Surrogate-model predictions

θ-Al2O3 (space group C2/m), S on O's site next to a vacancy of Al by surrogate HSE06 (remark: shallow levels aren't counted) → trap level Et − Ev (-3/-1) 3.56 eV
HfSiO4 (space group I4_1/amd, No. 141), niobium at the hafnium position adjacent to the nickel interstitial by ML-predicted HSE06 (remark: shallow levels aren't counted) → trap level Et − Ev (0/+1) 3.69 eV
InGaZnO4 (space group P2/m), vacancy of Ga next to interstitial Zn, an ordered alloy by ML-estimated HSE06 → binding energy of the complex for neutral pair from neutral constituents (positive means attraction) 6.88 eV
zinc-blende ZnS, vacancy-mediated arsenic diffusion on the zinc sublattice, singly negative by estimated HSE06 → migration barrier 1.86 eV
ordered Hf0.5Zr0.5O2 (space group Pc, No. 7), calcium at the hafnium position adjacent to the fluorine interstitial, ordered alloy by ML-HSE06 → binding energy of the complex for neutral pair from neutral constituents (positive means attraction) 1.39 eV
cuprite (Cu2O), carbon at the oxygen position adjacent to magnesium at the copper position by ML-HSE06 (remark: shallow levels aren't counted) → trap level Et − Ev (-1/0) 1.36 eV
YF3 (space group Pnma), S migration by the interstitial mechanism, orthorhombic, charge +2 by ML-predicted r2SCAN → migration barrier 1.26 eV
alpha-quartz SiO2, fluorine at the oxygen position adjacent to the sodium interstitial by ML-predicted HSE06 → binding energy of the complex for F_{O}′ + Na_{i}• -> (F_{O}-Na_{i})× (positive means attraction) 1.71 eV
zinc-blende ZnTe, vacancy-mediated sulfur diffusion on the tellurium sublattice, singly positive by ML-estimated HSE06 → migration barrier 1.78 eV
wurtzite GaN, vacancy-mediated lutetium diffusion on the gallium sublattice, triply negative by ML-HSE06 → migration barrier 2.51 eV
4H-SiC (space group P63mc), Mg on Si's site next to S on C's site by ML-HSE06 → binding energy of the complex for Mg_{Si}′′ + S_{C}•• -> (Mg_{Si}-S_{C})× (positive means attraction) 2.67 eV
WC-type TaN, vacancy-mediated tungsten diffusion on the nitrogen sublattice by surrogate r2SCAN → migration barrier 4.87 eV
β-Si3N4 (space group P6_3/m, No. 176), aluminum at the silicon position adjacent to strontium at the silicon position by estimated HSE06 → binding energy of the complex for Al_{Si}′ + Sr_{Si}′′ -> (Al_{Si}-Sr_{Si})′′′ (positive means attraction) -1.17 eV
rock-salt MgO, nitrogen diffusing interstitially, triply positive by ML-HSE06 → migration barrier 1.37 eV
cubic diamond (C), substitutional oxygen adjacent to the fluorine interstitial by estimated HSE06 (remark: shallow levels aren't counted) → trap level Et − Ev (-1/0) 3.66 eV
ferroelectric orthorhombic HfO2, tantalum at the hafnium position adjacent to the copper interstitial by ML-predicted HSE06 → binding energy of the complex for Ta_{Hf}• + Cu_{i}••• -> (Ta_{Hf}-Cu_{i})•••• (positive means attraction) -0.16 eV
monoclinic ZrO2, calcium at the zirconium position adjacent to the potassium interstitial by surrogate HSE06 → binding energy of the complex for neutral pair from neutral constituents (positive means attraction) 4.02 eV
h-BN (space group P6_3/mmc, No. 194), iron at the boron position adjacent to a boron monovacancy by ML-estimated HSE06 → binding energy of the complex for Fe_{B}′ + V_{B}′′ -> (Fe_{B}-V_{B})′′′ (positive means attraction) 0.95 eV
zinc-blende GaSb (space group F-43m), Cl on Sb's site next to O on Sb's site by ML-estimated HSE06 → binding energy of the complex for Fermi level at the conduction band minimum (positive means attraction) 0.62 eV
β-Ga2O3, phosphorus at the gallium position adjacent to an oxygen self-interstitial by surrogate HSE06 (remark: shallow levels aren't counted) → trap depth Ec − Et (0/+2) 1.94 eV
LaAlO3 (space group R-3c), Ag migration by the interstitial mechanism, rhombohedral, charge 0 by surrogate r2SCAN → migration barrier 1.26 eV
alpha-quartz GeO2 (space group P3121), Hf on Ge's site next to Sn on Ge's site by ML-estimated HSE06 → binding energy of the complex for Hf_{Ge}• + Sn_{Ge}× -> (Hf_{Ge}-Sn_{Ge})• (positive means attraction) 0.18 eV
2H-AlN, sodium at the aluminum position adjacent to the iron interstitial by ML-HSE06 → binding energy of the complex for neutral pair from neutral constituents (positive means attraction) 4.81 eV
In2O3 (space group Ia-3), Li migration by the vacancy mechanism, bixbyite, on In's site, paired with a vacancy of In, charge -5 by ML-predicted r2SCAN → migration barrier 1.62 eV
2H-WS2 (space group P63/mmc), Cd on W's site next to Te on S's site by ML-estimated HSE06 (remark: shallow levels aren't counted) → trap depth Ec − Et (-1/0) 1.09 eV
diamond cubic Si, substitutional germanium adjacent to substitutional scandium by estimated HSE06 → binding energy of the complex for Ge_{Si}× + Sc_{Si}• -> (Ge_{Si}-Sc_{Si})• (positive means attraction) 0.24 eV
zinc-blende GaP (space group F-43m), In on Ga's site next to interstitial C by ML-estimated HSE06 → binding energy of the complex for In_{Ga}× + C_{i}• -> (In_{Ga}-C_{i})• (positive means attraction) 0.17 eV
bulk 2H-WSe2, chromium diffusing interstitially, singly positive by ML-HSE06 → migration barrier 0.85 eV
zinc-blende ZnSe, nickel diffusing interstitially, doubly positive by estimated HSE06 → migration barrier 0.58 eV
zinc-blende AlAs, tin diffusing interstitially, net charge 0 by surrogate r2SCAN → migration barrier 1.03 eV
fcc Al, vacancy-mediated arsenic diffusion on the aluminum sublattice by estimated r2SCAN → migration barrier 0.87 eV
bcc Nb, vacancy-mediated selenium diffusion on the niobium sublattice by ML-predicted r2SCAN → migration barrier 1.15 eV